Neural-network predictions (not calculations).

amorphous Fe52Zr34Ni14 oxide; ML-r2SCAN+rVV10 (remark: a learned potential made the glass); ΔEf -2.69 eV/atom
amorphous B37Si33K30 oxide; ML-r2SCAN+rVV10 (remark: a learned potential made the glass); ΔEf -2.66 eV/atom
glassy Ge29Se29S22Te20; ML-r2SCAN+rVV10 (remark: a learned potential made the glass); ΔEf -0.16 eV/atom
glassy Hf0.91Si0.09O1.607N0.262; ML-r2SCAN+rVV10 (remark: a learned potential made the glass); ΔEf -3.35 eV/atom
amorphous B68Hf32 oxide; ML-r2SCAN+rVV10 (remark: a learned potential made the glass); ΔEf -2.96 eV/atom
glassy B0.64Si0.25La0.11O0.73N0.597; ML-r2SCAN+rVV10 (remark: a learned potential made the glass); ΔEf -1.96 eV/atom
glassy Ga27As5S68; ML-r2SCAN+rVV10 (remark: a learned potential made the glass); ΔEf -0.41 eV/atom
glassy Sr21Ge7P59S13; ML-r2SCAN+rVV10 (remark: a learned potential made the glass); ΔEf -0.74 eV/atom